Properties predicted by machine learning for materials that may not exist (not calculations)

Calculations on TaZr2Si2 in P4/mbm with ML-DFT (r2SCAN) yield an imaginary part of the interband dielectric function at 2 eV of 18.2.

Calculations on Si2Ag4AlSn3 in P-4m2 with ML-DFT (r2SCAN) yield an imaginary part of the interband dielectric function at 2 eV of 23.5.

With ML-DFT (r2SCAN), we obtain for B2 Mo5 Ti1 Y2 in P4/mbm an imaginary part of the interband dielectric function at 2 eV of 22.3.

With ML-DFT (r2SCAN), we obtain for Ag1 In1 Mg3 in P21/m an imaginary part of the interband dielectric function at 2 eV of 23.6.

With ML-DFT (r2SCAN), we obtain for Zr2IrPt in Amm2 an imaginary part of the interband dielectric function at 2 eV of 20.0.

Calculations on ScNiGe2Pd in P6/mmm with ML-DFT (r2SCAN) yield an imaginary part of the interband dielectric function at 2 eV of 16.5.

Calculations on Al17 Zr2 in R-3m with ML-DFT (r2SCAN) yield an imaginary part of the interband dielectric function at 2 eV of 32.1.

Calculations on NbMn2Ti5 in I4/mmm with ML-DFT (r2SCAN) yield an imaginary part of the interband dielectric function at 2 eV of 25.3.

Calculations on Sc2Mn3Co in C2/m with ML-DFT (r2SCAN) yield an imaginary part of the interband dielectric function at 2 eV of 21.6.

With ML-DFT (r2SCAN), we obtain for Al1 Cu1 Sc2 in P4/mmm an imaginary part of the interband dielectric function at 2 eV of 19.3.

Calculations on Ag4 Ca1 Mg1 Zn2 in R-3m with ML-DFT (r2SCAN) yield an imaginary part of the interband dielectric function at 2 eV of 5.57.

With ML-DFT (r2SCAN), we obtain for Zn3Sn2Al in P63/mmc an imaginary part of the interband dielectric function at 2 eV of 22.5.

With ML-DFT (r2SCAN), we obtain for Al11 La3 in Immm an imaginary part of the interband dielectric function at 2 eV of 28.3.

Calculations on Ca5InZn4 in P4/mmm with ML-DFT (r2SCAN) yield an imaginary part of the interband dielectric function at 2 eV of 9.5.

With ML-DFT (r2SCAN), we obtain for Al4 B9 Mn4 Ti3 Zn1 in Cmmm an imaginary part of the interband dielectric function at 2 eV of 20.8.

With ML-DFT (r2SCAN), we obtain for Cs2 F6 Hg1 Na1 in Fm-3m an imaginary part of the interband dielectric function at 2 eV of 0.407.